# Predictions of a model fitted to DFT for possibly hypothetical materials (not simulated directly)

crystal  symmetry  theory  maximum g$_{33}$ over all directions [mV m/N]
ZnInPS  R3m, rhombohedral  ML-r²SCAN  13